Properties predicted by machine learning for materials that may not exist:

ML-r²SCAN+U gives MnV6SiP2O20 (P1) a bulk modulus of 93 GPa.

ML-r²SCAN gives SrFeSnP2Pt2Au (R3, No. 146) a bulk modulus of 108 GPa.

ML-r²SCAN predicts that Ti8Ru (I4/mmm, No. 139) has a bulk modulus of 123 GPa.

ML-r²SCAN+U gives HoInO3 (Pnma, No. 62) a bulk modulus of 172 GPa.